Surrogate-model predictions

According to surrogate r2SCAN+rVV10, VB (001) with a Nb2AlC (0001) overlayer has a work of separation of 5.4 J/m².